Predictions of a model fitted to DFT for materials that may not exist (not simulated directly)

Q: What does ML-HSE06+D3 give for RuW7S16 (Amm2)?
A: The predicted band gap is 0.95 eV.